Surrogate-model predictions

The nearest-neighbour pair of W substituting for Zr and Sr at a site normally held by Zr in monoclinic ZrO2 in P21/c was studied in ML-estimated HSE06 (remark: shallow levels aren't counted), where its thermodynamic -2/-3 level above the valence band equals 5.2 eV.